crystal & symmetry & system & functional & remark & result \\
\hline
orthorhombic K$_{2}$LiPO$_{4}$ & Cmc2$_{1}$, #36 & 300 K & ML-r²SCAN & - & isotopically pure lattice thermal conductivity 1.32 W/(m K) \\
monoclinic Li$_{2}$MnCl$_{4}$ & P2/m, #10 & - & ML-HSE06 & - & electronic permittivity 2.99 \\
bilayer MnPS4 & - & - & ML-r2SCAN+rVV10 & this method failed a lab check & work of separation 0.256 J/m² \\
a-Ba$_{0.6}$W$_{0.4}$O$_{1.8}$ & - & - & ML-r²SCAN & a learned potential made the glass & static dielectric constant 11.4 \\